Properties predicted by machine learning for materials that may not exist (not calculations):

Na8Sr5Mn4Ni12Sn6 (R3m); ML-r2SCAN; Im ε_inter at ħω = 0.5 eV: 44.8
Rb-K-Bi compound RbK2Bi (No. 225); ML-r2SCAN shifted to the HSE06 gap with spin–orbit coupling; long-wavelength refractive index: 2.90